# Surrogate-model predictions for materials that may not exist

At the ML-RPBE level, the (100) surface of WPd3Cu2 (space group P4/mmm) shows an adsorption energy of H by RPBE of -0.42 eV. At the ML-PBEsol level, Mn4GeAl3 (space group Im-3m) shows a predicted band gap of 0.00 eV.